ML-r2SCAN+rVV10 and r2SCAN predicts that BTe (P-6m2, hexagonal) has a highest polar longitudinal frequency of 769 cm-1. ML-r2SCAN and r2SCAN+rVV10 predicts that BBi3O24Sb4Sn4 (P312, trigonal) has a highest polar longitudinal frequency of 919 cm-1. ML-r2SCAN and r2SCAN+rVV10 gives AgBNb2S10 (P-1, triclinic) a highest polar longitudinal frequency of 731 cm-1. ML-r2SCAN+rVV10 and HSE06 gives C8H10Br2ZnN4O2 (C2/c, monoclinic) a highest polar longitudinal frequency of 3527 cm-1. ML-r2SCAN and r2SCAN+rVV10 gives C8H20BNaO4 (P2_12_12, orthorhombic) a highest polar longitudinal frequency of 3285 cm-1. ML-r2SCAN+U and HSE06 gives ZnNiMnF6 (P312) a highest polar longitudinal frequency of 507 cm-1. ML-r2SCAN and r2SCAN+rVV10 predicts that silver gallium selenide (P-1, triclinic) has a highest polar longitudinal frequency of 288 cm-1. ML-DFT-r2SCAN predicts that AlMg2N4Sb (Pmn2_1, orthorhombic) has a highest polar longitudinal frequency of 808 cm-1. ML-r2SCAN and r2SCAN+rVV10 predicts that the potassium barium bismuth telluride KBa7Bi3Te3 (P1, triclinic) has a highest polar longitudinal frequency of 138 cm-1. ML-r2SCAN and r2SCAN+rVV10 gives GeLiP (P6_3mc, hexagonal) a highest polar longitudinal frequency of 413 cm-1. ML-DFT-r2SCAN gives In2S2Se2Zn (P1, triclinic) a highest polar longitudinal frequency of 332 cm-1. ML-r2SCAN and HSE06 predicts that the barium yttrium indium oxide Ba6Y2In4O15 (P2/c, monoclinic) has a highest polar longitudinal frequency of 695 cm-1. ML-DFT-r2SCAN gives the chromium rhodium sulfide CrRhS3 (P2_1/m, monoclinic) a highest polar longitudinal frequency of 398 cm-1. ML-r2SCAN and PBEsol+U gives AsBaFFe (P4/nmm, tetragonal) a highest polar longitudinal frequency of 328 cm-1. ML-DFT-r2SCAN gives the potassium sodium thulium telluride KNaTm2Te4 (P4/nmm, tetragonal) a highest polar longitudinal frequency of 187 cm-1. ML-DFT-r2SCAN predicts that As2GeO8Sr (C2/c, monoclinic) has a highest polar longitudinal frequency of 963 cm-1. ML-r2SCAN and r2SCAN+rVV10 gives CsInH14C10N10 (Cc) a highest polar longitudinal frequency of 3407 cm-1. ML-r2SCAN+rVV10 and r2SCAN predicts that the bismuth gallium sulfide BiGaS (C2/m, monoclinic) has a highest polar longitudinal frequency of 325 cm-1. ML-r2SCAN+rVV10 and HSE06 gives Ba3Ca3Cl4Cu4O8 (I4/mmm, tetragonal) a highest polar longitudinal frequency of 638 cm-1. ML-DFT-r2SCAN predicts that the potassium sodium aluminum oxide KNa5Al12O21 (P-1, triclinic) has a highest polar longitudinal frequency of 1004 cm-1. ML-DFT-r2SCAN gives the gadolinium yttrium vanadium oxide GdY3V4O16 (C222, orthorhombic) a highest polar longitudinal frequency of 972 cm-1. ML-DFT-r2SCAN predicts that FNa5O16Si4Y4 (I-4, tetragonal) has a highest polar longitudinal frequency of 1044 cm-1. ML-DFT-r2SCAN predicts that the copper zinc gallium selenide CuZnGaSe3 (Cm, monoclinic) has a highest polar longitudinal frequency of 273 cm-1. ML-DFT-r2SCAN gives BaV2O6 (C2/m) a highest polar longitudinal frequency of 1023 cm-1.